These calculated values have been blurred a little, so none is exact

Within approximate HSE06, a nearest-neighbor pair of a vacancy on the oxygen site and aluminum substituting for magnesium in periclase (MgO) is found to have a binding energy evaluated at mid-gap of -0.95 eV.

Within approximate HSE06, Mg on Hf's site next to Ti on Hf's site in Hf0.5Zr0.5O2 in hafnia's polar orthorhombic form, with Hf and Zr in alternate (001) planes (remark: the host may rearrange around Mg_Hf–Ti_Hf(+2); the host may rearrange around Mg_Hf(+1); a lower state of Mg_Hf(+1) may be missing) is found to have a binding energy of the pair in charge state +2 of 0.3 eV.

Within approximate HSE06, the Mg_Ga-Zn_Ga pair in monoclinic Ga2O3 is found to have a binding energy (positive if they attract) (Mg_Ga(0) + Zn_Ga(0) → Mg_Ga–Zn_Ga(0)) of 0.07 eV.

Within approximate HSE06, a complex of an In atom occupying a Ga site and a N atom at an interstitial site in wurtzite GaN [P63mc] is found to have an energy lowering upon pairing, In_Ga(0) + N_i(0) → In_Ga–N_i(0) of 0.22 eV.

Magnesium replacing a silicon atom beside boron at a silicon site in α-quartz SiO2 was studied in approximate HSE06 (remark: the host may rearrange around B_Si–Mg_Si(+2); the host may rearrange around Mg_Si(+1); a lower state of Mg_Si(+1) may be missing), where its binding energy (positive if they attract) (B_Si(+1) + Mg_Si(+1) → B_Si–Mg_Si(+2)) equals 2.12 eV.

C on the O site paired with C on the O site in monoclinic HfO2 [P21/c] was studied in approximate HSE06 (remark: a level of C_O–C_O may be missing), where its binding energy (positive if they attract) (C_O(0) + C_O(+1) → C_O–C_O(+1)) equals 5.6 eV.

Within approximate HSE06 hybrid DFT, a defect pair of a vacancy on the C sublattice and a vanadium dopant on a Si site in 4H-SiC [P6₃mc] is found to have an Eb (vanadium_Si⁰ + V_C²⁺ → (vanadium_Si-V_C)²⁺, energy released on pairing) of 0.91 eV.

Within approximate HSE06, substitutional N on the C site immediately neighbouring O occupying one C site in C [Fd-3m] is found to have a binding energy for N_C(0) + O_C(0) → N_C–O_C(0) of 3.75 eV.